Machine-learning estimates, not calculations

Within ML-estimated HSE06, interstitial Fe and a single Na interstitial side by side in alpha-Al2O3 is found to have a binding energy of the pair in charge state +2 of -0.24 eV.

A nearest-neighbor pair of Ta substituting for Hf and Na on the Hf site in baddeleyite-type HfO2 was studied in ML-HSE06, where its complex binding energy with E_F at mid-gap equals 0.92 eV.

Pd atom at an interstitial site, q = +2 in zinc-blende CdTe was studied in ML-predicted r2SCAN, where its migration barrier equals 0.55 eV.

An interstitial K atom with In on the Zr sublattice as its nearest neighbour in monoclinic ZrO2 [P21/c] was studied in ML-predicted HSE06 (remark: shallow levels aren't counted), where its location of ε(0/-2) above the valence band edge equals 5.16 eV.

Within ML-predicted HSE06, the Sb_Al-Fe_i pair in wurtzite AlN (remark: shallow levels aren't counted) is found to have a ε(+2/+1) − E_V of 3.24 eV.

Within estimated HSE06, B interstitial with charge 0 in ZnTe (zinc-blende) is found to have a diffusion barrier of 0.83 eV.

Within estimated HSE06, a Fe atom occupying a Zn site next to Na in place of one Zn atom in wurtzite ZnO is found to have a binding energy (positive if they attract) (Fe_Zn(+2) + Na_Zn(-1) → Fe_Zn–Na_Zn(+1)) of 1.11 eV.

The Cu_i-Fe_i pair in silicon was studied in ML-predicted HSE06 (remark: shallow levels aren't counted), where its transition level for +2/+1 relative to the VBM equals 0.29 eV.

Within surrogate HSE06, an extra, interstitial F atom beside O substituting for Si in 4H-SiC is found to have a binding energy (positive if they attract) (Fermi level at the valence band's top) of 1.77 eV.

Within surrogate r2SCAN, mobile interstitial Cr, q = +1 in α-quartz SiO2 is found to have a rate-limiting migration barrier of 0.36 eV.

Migration of interstitial As in YF3 [Pnma] (orthorhombic, charge +3) was studied in surrogate r2SCAN, where its migration enthalpy equals 1.58 eV.

Within estimated HSE06, the Sc_Ga-N_i pair in wurtzite GaN is found to have a binding energy (positive if they attract) (Fermi level at the conduction band's bottom) of 0.68 eV.

The Mo vacancy immediately neighbouring substitutional As on the S site in bulk 2H-MoS2 was studied in estimated HSE06, where its binding energy (positive if they attract) (As_S(-1) + v_Mo(-2) → As_S–v_Mo(-3)) equals 0.29 eV.

Within ML-HSE06, Li in place of one Sc atom paired with a N atom occupying an O site in C-type Sc2O3 is found to have a binding energy at E_F = mid-gap of -0.43 eV.

Within ML-predicted HSE06, the As_In-Cu_i complex in zinc-blende InP [F-43m] (remark: shallow levels aren't counted) is found to have a E(+2/+1) − E_VBM of 0.24 eV.

Te atom at an interstitial site carrying total charge +6 in anatase TiO2 was studied in surrogate HSE06, where its migration barrier equals 2.62 eV.

The Al_Hf-Y_Hf pair in zircon-type HfSiO4 was studied in ML-predicted HSE06, where its fixed-charge binding energy for Al_Hf(+1) + Y_Hf(0) → Al_Hf–Y_Hf(+1) equals 0.74 eV.

Diffusing As interstitials with charge -1 in SnO2 (rutile) was studied in ML-HSE06, where its long-range migration barrier equals 0.93 eV.

Within ML-predicted r2SCAN, migration of interstitial Sn in GaP [F-43m] (zinc-blende, charge 0) is found to have a diffusion barrier of 0.86 eV.

The -1 state of vacancy-mediated Ga_O (V_O partner) in La2O3 (hexagonal) was studied in ML-predicted r2SCAN, where its migration barrier equals 2.67 eV.

Ag on Hf's site next to Si on O's site in HfZrO4 [Pc] (an ordered alloy) was studied in estimated HSE06 (remark: shallow levels aren't counted), where its E(-3/-5) − E_VBM equals 4.09 eV.

A beryllium atom at an interstitial site beside substitutional boron on the magnesium sublattice in rock-salt MgO was studied in surrogate HSE06 (remark: shallow levels aren't counted), where its (+3/+1) level measured from the valence band maximum equals 3.89 eV.

The 1NN complex of the C_B substitutional defect with Fe occupying one B site in bulk hexagonal BN was studied in ML-estimated HSE06 (remark: shallow levels aren't counted), where its transition level above valence band (0/-1) equals 4.73 eV.

Within ML-predicted HSE06, an As_i interstitial next to a F interstitial in zinc-blende GaAs [F-43m] (remark: shallow levels aren't counted) is found to have a thermodynamic +1/0 level above the valence band of 0.36 eV.